Estimated by a model fitted to DFT

Compound & Symmetry & Case & Functional & Remark & Result \\
\hline
alpha-quartz silicon dioxide & - & pair made of substitutional C on the O site and substitutional Ca on the Si site & estimated HSE06 & shallow levels aren't counted & transition level above valence band (+1/0) 3.9 eV \\
w-aluminum nitride & - & pair made of substitutional Ge on the Al site and a C interstitial defect & estimated HSE06 & shallow levels aren't counted & transition level above valence band (-1/-3) 5.33 eV \\
sapphire (aluminium oxide) & - & pair made of substitutional C on the Al site and substitutional Li on the Al site & estimated HSE06 & shallow levels aren't counted & transition level above valence band (+2/+1) 0.48 eV \\
zincblende indium(III) phosphide & - & pair made of substitutional Sn on the In site and a N interstitial defect & ML-predicted HSE06 & shallow levels aren't counted & transition level above valence band (+2/+1) 0.14 eV \\
4H-silicon carbide & P6$_{3}$mc & pair made of substitutional P on the Si site and a Cr interstitial defect & ML-HSE06 & shallow levels aren't counted & transition level above valence band (+2/+1) 1.71 eV \\
wurtzite zinc(II) oxide & - & pair made of substitutional Cu on the Zn site and substitutional Te on the O site & ML-predicted HSE06 & shallow levels aren't counted & transition level above valence band (+2/+1) 0.32 eV \\
beta-gallia & C2/m & pair made of substitutional N on the O site and a Ni interstitial defect & estimated HSE06 & shallow levels aren't counted & transition level above valence band (+1/0) 3.03 eV \\
α-stannous oxide & P4/nmm & pair made of substitutional As on the O site and substitutional Si on the O site & ML-HSE06 & shallow levels aren't counted & transition level above valence band (+3/-1) 0.54 eV \\
rhombohedral perovskite lanthanum aluminum oxide & - & pair made of substitutional Sr on the La site and a Ni interstitial defect & ML-HSE06 & shallow levels aren't counted & transition level above valence band (+1/0) 2.39 eV \\
zinc-blende AlAs & F-43m & S on As's site next to Si on Al's site & ML-predicted HSE06 & shallow levels aren't counted & transition level above valence band (+1/0) 1.63 eV \\
hexagonal gallium(III) nitride & - & pair made of substitutional Y on the Ga site and a Ga vacancy & surrogate HSE06 & shallow levels aren't counted & transition level above valence band (-2/-3) 2.21 eV \\
InGaZnO$_{4}$ (IGZO) & P2/m & pair made of substitutional Nb on the Ga site and substitutional Nb on the Zn site, ordered alloy & ML-estimated HSE06 & shallow levels aren't counted & transition level above valence band (+4/+3) 1.97 eV \\
Cu$_{2}$O (dicopper oxide) & Pn-3m & pair made of substitutional Ca on the Cu site and substitutional Fe on the Cu site & ML-HSE06 & shallow levels aren't counted & transition level above valence band (0/-1) 1.97 eV \\
beta-silicon nitride & - & pair made of substitutional Al on the Si site and substitutional Nb on the Si site & estimated HSE06 & shallow levels aren't counted & transition level above valence band (0/-1) 3.79 eV \\
ferroelectric orthorhombic hafnium dioxide & - & pair made of substitutional Ti on the Hf site and a Ni interstitial defect & estimated HSE06 & shallow levels aren't counted & transition level above valence band (-3/-4) 5.76 eV \\
monoclinic zirconium oxide & - & pair made of substitutional Ti on the Zr site and a K interstitial defect & surrogate HSE06 & shallow levels aren't counted & transition level above valence band (0/-1) 4.84 eV \\
hafnon (hafnium orthosilicate) & - & pair made of substitutional Mg on the Hf site and substitutional Nb on the Hf site & ML-predicted HSE06 & shallow levels aren't counted & transition level above valence band (0/-1) 0.72 eV \\
BN (boron nitride) & F-43m & pair made of substitutional C on the N site and substitutional W on the B site & ML-predicted HSE06 & shallow levels aren't counted & transition level above valence band (0/-1) 5.41 eV \\
C & Fd-3m & B on C's site next to interstitial N & estimated HSE06 & shallow levels aren't counted & transition level above valence band (+1/0) 0.14 eV \\
hexagonal lanthanum(III) oxide & P-3m1 & pair made of substitutional F on the O site and substitutional Mg on the La site & ML-HSE06 & shallow levels aren't counted & transition level above valence band (+1/0) 0.64 eV \\
rutile stannic oxide & - & pair made of substitutional Hf on the Sn site and a N interstitial defect & ML-estimated HSE06 & shallow levels aren't counted & transition level above valence band (+2/+1) 1.27 eV \\
HfZrO$_{4}$ (HZO) & Pc & pair made of substitutional Se on the O site and substitutional W on the Hf site, ordered alloy & ML-HSE06 & shallow levels aren't counted & transition level above valence band (-2/-3) 4.93 eV \\
quartz-type germanium oxide & - & pair made of substitutional Lu on the Ge site and substitutional Zr on the Ge site & surrogate HSE06 & shallow levels aren't counted & transition level above valence band (0/-1) 2.08 eV \\
sinoite (disilicon dinitride oxide) & - & pair made of substitutional P on the Si site and substitutional Te on the N site & surrogate HSE06 & shallow levels aren't counted & transition level above valence band (+2/0) 3.11 eV \\
ZB gallium(III) arsenide & - & pair made of substitutional Mg on the Ga site and substitutional Nb on the Ga site & ML-HSE06 & shallow levels aren't counted & transition level above valence band (+1/0) 0.67 eV \\